Sr0.5Pb0.5SnO3/SrSnO3 interface grown on Ba0.5Sr0.5Zr0.75Sn0.25O3(001) by an ML model of a dielectric-dependent hybrid with spin–orbit coupling (remark: this method failed a lab check) → conduction band lineup (second layer measured from the first layer) -0.13 eV
copper(II) tungstate in #2 by ML-r2SCAN+U → compression modulus 113 GPa
Si31P2Se31S32(021) surface in #1 by ML-DFT (r2SCAN) → ionization potential 5.63 eV
MoCr2Ge(120) surface in #40 by ML-DFT (r2SCAN) → WF 4.21 eV
K3RbTi4Ga4Ge12 in P21/c by ML-hybrid DFT (HSE06) → estimated energy gap 0.74 eV
Sr5Bi2Se2S6 in #164, neutral S vacancy, S-rich chemical potentials by ML-r2SCAN+rVV10 → energy of formation 2.93 eV
CdBeSe2(11-2) surface in #9 by ML-r2SCAN+rVV10 → ionization potential 6.10 eV
amorphous Si5S4Se91 by ML-r2SCAN+D3 (remark: a learned potential made the glass) → energy of formation 0.02 eV per atom
Hf2InP in #63 by ML-DFT (r2SCAN) (remark: without LO-TO splitting) → highest optical phonon frequency at Γ 387 cm⁻¹
ScV2O6 in #31 by ML-r2SCAN+U, with HSE06's ε∞ → static k value 41.9
F-43m GaP(111)B on Pnma Bi2S3(100) by ML-r2SCAN+rVV10 with HSE06 band edges → valence band lineup (film measured from the substrate) 1.24 eV
pyrochlore europium hafnate, neutral O vacancy, O-rich chemical potentials by ML-DFT (r2SCAN) → energy of formation 3.77 eV
amorphous Sn52Zr32Y16 oxynitride with 47% N by ML-r2SCAN+rVV10 (remark: a learned potential made the glass) → formation energy E_f -1.87 eV per atom
TlPbO3 in R-3 by ML-DFT (r2SCAN) (remark: without LO-TO splitting) → highest optical phonon frequency at Γ 506 cm⁻¹
V4GaC4(001) surface in #87 by ML-DFT (r2SCAN) → WF 4.29 eV
tritantalum pentanitride in #63, H interstitial by ML-hybrid DFT (HSE06) (remark: further charges may be stable) → (+/0) level relative to the valence band maximum 2.29 eV